Values estimated by a neural network for known or invented materials (not first-principles results):

## Nb3Sn on AlN(10-10)
ML-r²SCAN results
interface energy: 2.2 J/m2